Crystal & Space group & Case & Theory & Remark & Result \\
\hline
Y$_{0.5}$La$_{0.5}$ScO$_3$/Sr$_{0.5}$Pb$_{0.5}$Zr$_{0.25}$Ti$_{0.75}$O$_3$ heterostructure grown on SrTiO$_3$(001) & - & - & an ML model of a dielectric-dependent hybrid+SOC & this method failed a lab check & valence band lineup (La$_{0.5}$Y$_{0.5}$ScO$_3$ measured from Sr$_{0.5}$Pb$_{0.5}$Zr$_{0.25}$Ti$_{0.75}$O$_3$) -0.93 eV \\
Cs2CdGeTe4 & I-42m & (110) surface & ML-r²SCAN+rVV10 & - & VBM depth below vacuum 3.11 eV \\
a-Ge$_{0.62}$Al$_{0.23}$Ta$_{0.15}$O$_{1.96}$ & - & - & ML-HSE & a learned potential made the glass & predicted E$_g$ including tail states 4.81 eV \\
rhombohedral Ba$_2$Sr$_2$PbO$_5$ (barium strontium lead oxide) & #160 & (11-20) surface, from the bulk band edges & ML-HSE & - & VBM depth below vacuum 3.70 eV \\
TaB(010) deposited on MgBr$_2$(0001) & - & - & ML-r²SCAN+rVV10 & this method failed a lab check & separation work 0.41 J m⁻² \\
Mg2Si & Fm-3m & (100) surface, from the bulk band edges & ML-r²SCAN & - & VBM depth below vacuum 3.64 eV \\
hexagonal Nb$_2$NP(10-12) & #194 & - & ML-GGA-PBEsol & - & vacuum work function 3.75 eV \\
rhombohedral Sb (antimony) & #166 & dilute Ga solute & ML-r²SCAN+rVV10 & - & enthalpy of solution from the pure element 0.24 eV \\
tetragonal intermetallic TaRh$_5$Zn$_2$ & #139 & - & ML-r²SCAN & - & Drude plasma frequency 3.94 eV \\
monoclinic Na$_5$SrNbP$_4$ (sodium strontium niobium phosphide) & #9 & C on the P site (C$_{\mathrm{P}}$) & an ML model of the study of a defect (r²SCAN, against HSE06's band edges) & further charges may be stable & defect formation energy at mid-gap under the most favorable growth conditions 2.52 eV \\
monoclinic InAlSeN & #4 & at 300 K & ML-r²SCAN & - & isotope-pure lattice thermal conductivity (LTC) 11.5 W/mK \\
tetragonal Ba$_2$ZnF$_6$ (barium zinc fluoride) & #139 & Er on the Ba site (Er$_{\mathrm{Ba}}$), in the growth that favours it most & ML-r²SCAN with HSE06 band edges & further charges may be stable & defect formation energy with E$_F$ halfway between the VBM and CBM 0.59 eV \\
Pbam Bi2Al4O9(100) on Fm-3m RbI(110) & - & - & ML-r²SCAN+rVV10 with HSE06 band edges & - & valence band lineup (Bi$_2$Al$_4$O$_9$ measured from RbI) -0.16 eV \\
Mo$_3$B$_2$(100) on a Bi$_2$O$_2$Te(101) substrate & - & - & ML-r²SCAN+rVV10 with HSE06 band edges & this method failed a lab check & barrier height Φ$_{Bn}$ -0.56 eV \\
a-Sn$_{0.38}$Ge$_{0.37}$In$_{0.25}$O$_{1.875}$ & - & - & ML-r²SCAN with HSE06's shift & a learned potential made the glass; this method failed a lab check & predicted E$_g$ (Tauc) 2.63 eV \\
a-Al$_{0.68}$Si$_{0.18}$Y$_{0.14}$O$_{1.59}$ & - & - & ML-r²SCAN+rVV10 & a learned potential made the glass & gravimetric density 3.34 g cm⁻³ \\
cubic GaVO$_4$ (gallium vanadate) & #205 & (100) surface, from the bulk band edges & ML-r²SCAN & - & VBM depth below vacuum 8.89 eV \\
cubic Nb$_5$Se$_8$ (niobium selenide) & #216 & - & ML-r²SCAN & - & shear modulus G 32.4 GPa \\
Cu32Hg15CrO64 & I-4 & at 300 K & ML-r²SCAN+U & - & isotope-pure lattice thermal conductivity (LTC) 2.93 W/mK \\
orthorhombic intermetallic V$_4$CoRu & #31 & - & ML-r²SCAN & - & E$_f$ -0.22 eV/atom \\
La4ZrSiO10 & P3 & neutral La vacancy, La-rich & ML-r²SCAN+U & - & defect formation enthalpy ΔH$_f$ 12.64 eV \\
a-AlSiO$_x$N$_y$ (Al:Si = 66:34, O:N = 92:8) & - & - & an ML model of a learned potential & - & specific mass 2.72 g cm⁻³ \\
Hf4Ni10CN4 & C2/m & - & ML-r²SCAN & - & K$_0$ 225 GPa \\
VLaCuSSe₂ & P1̄ & - & ML-r²SCAN+rVV10 & - & hole effective mass m$_p$* 2.82 m0 \\